Approximate values from a learned model for real and hypothetical materials (not first-principles results):

When a-Si0.96Al0.04O1.98 is calculated with ML-r2SCAN (remark: a learned potential made the glass), the static k value is 3.84.

When Sr-terminated orthorhombic perovskite-type SrSnO3(010) covered by Be(0001) is calculated with ML-r2SCAN+rVV10 with HSE06 band edges, the φ_Bn is 0.35 eV.

When a-Hf0.66Nb0.34O2.17 is calculated with ML-r2SCAN (remark: a learned potential made the glass), the static k value is 20.3.

We ran ML-HSE06 on a learned potential's paths on O migration by the vacancy mechanism in Dy2Hf2O7 [Pmmm] (charge: -2, path: the easiest) and found that its E_m is 0.49 eV.

When Ca0.6Si0.4O1.2N0.13 on a GaN substrate is calculated with ML-r2SCAN with hybrid band edges (remark: a learned potential made the glass; this method failed a lab check), the conduction-band offset ΔE_c (Ca0.6Si0.4O1.2N0.13 relative to GaN) is 2.22 eV.

We ran ML-r2SCAN on a-Si0.67Zr0.33O2 (remark: a learned potential made the glass) and found that its formation energy per atom is -3.08 eV/atom.

When Sr2SeF2 [I4/mmm] is calculated with ML-HSE06, the ion-clamped dielectric constant is 3.59.

We ran ML-r2SCAN, quasi-harmonic to first order on CaNi5 [P6/mmm] and found that its average linear CTE at 300 K (r2SCAN) is 11.9 10⁻⁶/K.

When AlAs/ZnSe on GaSb(110) is calculated with ML-HSE06 with spin–orbit coupling (remark: this method failed a lab check), the valence band offset of AlAs with respect to ZnSe is 0.45 eV.

When Sr(Ag) in AgZn2BO4 [I-4] is calculated with ML-HSE06 (remark: further charges may be stable), the (0/-1) thermodynamic transition level above the valence band edge is 2.72 eV.

We ran ML-HSE06 with spin–orbit coupling on the In0.6875Al0.3125As/In0.3125Ga0.6875As0.6875Sb0.3125 heterojunction, strained to InP (001) (remark: this method failed a lab check) and found that its valence band offset of In0.6875Al0.3125As with respect to In0.3125Ga0.6875As0.6875Sb0.3125 is -0.46 eV.

When Ta(110)/HfSe2 monolayer is calculated with ML-r2SCAN+rVV10, the W_ad (unrelaxed) is 1.86 J/m^2.

We ran ML-r2SCAN on HfSc2Fe9 [R-3m] and found that its plasma frequency is 3.23 eV.

We ran ML-r2SCAN on Vac(C)⁰ in Ta2V2CrMoC5 [P3m1] (C-rich) and found that its formation energy is 0.25 eV.

When the Ac4C2PCl2(0001) surface [R-3m] is calculated with ML-r2SCAN, the E_vac − E_F is 3.74 eV.

When Sm2O2S [P-3m1] (at 300 K) is calculated with ML-r2SCAN, the lattice contribution to thermal conductivity in the isotopically pure limit is 15.4 W m-1 K-1.

We ran ML-r2SCAN+rVV10 on hexagonal MoC(10-10)/monoclinic La2SiO5(100) (remark: this method failed a lab check) and found that its work of separation per unit area is 0.84 J/m^2.

When the GaAs/ZnTe heterojunction, strained to MgS0.3125Te0.6875 (001) is calculated with ML-HSE06 with spin–orbit coupling (remark: this method failed a lab check), the conduction band offset of ZnTe with respect to GaAs is 1.33 eV.

When the Sm2Co2Cd(11-1) surface [C2/c] is calculated with ML-r2SCAN, the E_vac − E_F is 3.22 eV.

We ran ML-r2SCAN+U on SnMoO5 [C2/m] and found that its bulk modulus B is 84 GPa.

We ran ML-r2SCAN on O in the Al matrix (T = 900 K) and found that its free energy of solute segregation to grain boundaries is -0.29 eV.

We ran ML-r2SCAN on Y16Si4Sn3GeS8 [P63/mmc] and found that its G is 49 GPa.

When Mg2Ru2In [Cmmm] is calculated with ML-r2SCAN, the estimated band gap is 0.00 eV.

When Zr3MnFeSe4S4 [C2/m] is calculated with ML-HSE06, the estimated band gap is 0.80 eV.